These notes report only estimates from a machine-learned model of what the named methods would give, not calculations or measurements. Some random noise has been added.

The short answer is that the ML-estimated r2SCAN interface segregation energy (referenced to the dopant inside the semiconductor, negative if the best interface site attracts it) for an interface between Hf2Ni and Si(001) containing one Fe atom in an interstitial position (remark: an idealized interface) is -2.6 eV.
For reference, the ML-estimated r2SCAN segregation energy (dopant energy at the best interface site minus that inside the semiconductor) for an extra Ag atom between lattice sites at an interface site in the YGa6/SiGe(001) stack (remark: an idealized interface) is -1.8 eV.
For Si on the Ge sublattice located at the Ge(001)/Yb3Ge5 (AlB2 type with ordered vacancies) boundary (remark: an idealized interface), the minimum segregation energy (interface minus semiconductor interior, at the most favourable site) at the ML-estimated r2SCAN level of theory is about 0.35 eV.
We consider a single Pd interstitial at the buried interface of amorphous Dy0.6Hf0.4O1.7-covered SiGe3(001) (remark: an idealized interface; a learned potential made the glass), for which the ML-estimated r2SCAN segregation energy (minimum dopant energy over interface sites minus its energy within the semiconductor) is about -1.7 eV.
We consider amorphous HfO2 on Si3Ge(001) with a single Fe interstitial at the interface (remark: an idealized interface; a learned potential made the glass), for which the ML-estimated r2SCAN segregation energy per dopant atom is 0.3 eV.
Property: bulk-to-interface segregation energy; system: a single Te atom replacing Ge at the interface between Ni3Si and Ge(110) (remark: an idealized interface); ML-estimated r2SCAN value: about -2.3 eV.
Next is Ru (hcp) on Si(110) with Ge occupying one Si site at the interface (remark: an idealized interface), where ML-estimated r2SCAN puts the best-site segregation energy (interface minus semiconductor interior) at 0.1 eV.
We report the ML-estimated r2SCAN dopant segregation energy (best interface site relative to the semiconductor interior, negative if the interface is preferred) for one C atom in place of a host Si atom at the SiGe(001) face beneath a layer of LuSi (remark: an idealized interface) as 0.4 eV.
Here the best-site segregation energy (interface minus semiconductor interior) for substitutional As on the Si site at the SiGe(110) face beneath a layer of Ca5Ge3 (remark: an idealized interface) is given by ML-estimated r2SCAN as about -2.2 eV.
According to ML-estimated r2SCAN, the best-site segregation energy for the O interstitial at an interface site in the TiAl (L10)/Si(111) stack (remark: an idealized interface) equals -0.55 eV.
The predicted segregation energy (minimum dopant energy over interface sites minus its energy within the semiconductor) for the Be_Si substitutional defect at the interface that Si(110) forms with YPt2 (remark: an idealized interface), using ML-estimated r2SCAN, is about -1.8 eV.
